Estimated by a model fitted to DFT

Task: estimate the ML-r²SCAN+rVV10 result for tetragonal Nb5Ge3 (110) covered by orthorhombic ZrGe (010).
Answer: work of separation 3.1 J/m²

Q: What does ML-r²SCAN+rVV10 give for trigonal TiSe2 (0001) covered by cubic Au (111)?
A: The work of separation is 0.9 J/m².

Q: What does ML-r²SCAN+rVV10 give for I-42d CuInS2(110) on R-3 TiNb3O6(10-11)?
A: The work of separation is 1 J/m².

Q: What does ML-r²SCAN+rVV10 give for rhombohedral BaSnF6 (10-10) covered by cubic La2Hf2O7 (110)?
A: The work of separation is 0.7 J/m².

Q: What does ML-r²SCAN+rVV10 give for cubic HfIr3 (100) covered by orthorhombic Ir3Si4 (100)?
A: The work of separation is 5.6 J/m².

Q: What does ML-r²SCAN+rVV10 give for rhombohedral Mo3Te4 (10-11) covered by trigonal Ti6O (10-10)?
A: The work of separation is 2.7 J/m².

Q: What does ML-r²SCAN+rVV10 give for orthorhombic Ni2Si (100) covered by orthorhombic PdSi (011)?
A: The work of separation is 3.2 J/m².

Task: estimate the ML-r²SCAN+rVV10 result for P63/mmc Co(0001) on Cmce Ga(111).
Answer: work of separation 3.2 J/m²

Q: What does ML-r²SCAN+rVV10 give for the Al (111)/NiSi (111) (MnP structure) interface (remark: this method has passed no lab check, and failed one on pairs that react)?
A: The work of separation is 2.7 J/m².

Task: estimate the ML-r²SCAN+rVV10 result for P63/mmc Mg(0001) on Pm-3m HfIr3(110).
Answer: work of separation 3.8 J/m²

Q: What does ML-r²SCAN+rVV10 give for cubic HoTl (111) covered by cubic Mo (100)?
A: The work of separation is 3.2 J/m².

Task: estimate the ML-r²SCAN+rVV10 result for cubic ZrN (100) covered by cubic V3Ge (100).
Answer: work of separation 3.4 J/m²

Task: estimate the ML-r²SCAN+rVV10 result for cubic LuRh2 (111) covered by cubic NbC (100).
Answer: work of separation 3.1 J/m²

Q: What does ML-r²SCAN+rVV10 give for Co(0001) on Sr-ended SrHfO3(010) (orthorhombic perovskite structure) (remark: this method failed a lab check: a work of adhesion's change between two substrates)?
A: The work of separation is 1.3 J/m².

Task: estimate the ML-r²SCAN+rVV10 result for rhombohedral PdCoO2 (01-12) covered by tetragonal TaNi2 (001).
Answer: work of separation 2.8 J/m²

Task: estimate the ML-r²SCAN+rVV10 result for W (100) [Im-3m] covered by cubic Ti2C (100).
Answer: work of separation 6.5 J/m²

Task: estimate the ML-r²SCAN+rVV10 result for cubic HoTl (110) covered by orthorhombic Nb3B4 (001).
Answer: work of separation 3.4 J/m²

Task: estimate the ML-r²SCAN+rVV10 result for monoclinic ScNbO4 (010) covered by cubic Ni3Ge (110) (remark: this method failed a lab check: work of separation).
Answer: work of separation 1.6 J/m²

Task: estimate the ML-r²SCAN+rVV10 result for tetragonal V3S (101) covered by hexagonal Mg (10-10).
Answer: work of separation 2.1 J/m²

Q: What does ML-r²SCAN+rVV10 give for hexagonal MgMoN2 (10-10) covered by cubic TmTl (110) (remark: this method failed a lab check: work of separation)?
A: The work of separation is 2 J/m².

Task: estimate the ML-r²SCAN+rVV10 result for tetragonal Pt2Si (101) covered by orthorhombic Pt3Ge2 (101).
Answer: work of separation 2.4 J/m²

Q: What does ML-r²SCAN+rVV10 give for cubic CdF2 (110) covered by tetragonal Si3Ge (112) [diamond structure (110)]?
A: The work of separation is 2 J/m².

Task: estimate the ML-r²SCAN+rVV10 result for P63/mmc Ti(0001) on Pnma SrRuO3(100).
Answer: work of separation 4.6 J/m²

Q: What does ML-r²SCAN+rVV10 give for orthorhombic ZrGe2 (001) covered by tetragonal MnIr (110)?
A: The work of separation is 3.4 J/m².